Machine-learning estimates, not calculations

Formula & System & Theory & Remark & Result \\
\hline
Si & substitutional nitrogen dopant neighboring the vanadium interstitial & ML-estimated HSE & - & binding energy E_b for N_Si (q = -1) + vanadiumᵢ (q = +1) ⇌ (N_Si-vanadiumᵢ) (q = 0) (> 0 is attractive) 2.27 eV \\
zinc-blende SiC & nearest-neighbour configuration of one Cl atom in an interstitial position and the Sc_Si substitutional defect & ML-estimated HSE06 & - & binding energy (positive if they attract) (Sc_Si(-1) + Cl_i(+1) → Sc_Si–Cl_i(0)) 1.22 eV \\
hexagonal BN & complex of calcium replacing a boron atom and a fluorine atom at an interstitial site & surrogate HSE06 & - & stabilization energy of the pair in Ca_B(+1) + F_i(-1) → Ca_B–F_i(0) 3.1 eV \\
bulk 2H-MoS2 & nearest-neighbour pair of a single B atom replacing Mo and Ta occupying one Mo site & ML-predicted HSE06 & shallow levels aren't counted & location of ε(0/-1) above the valence band edge 0.21 eV \\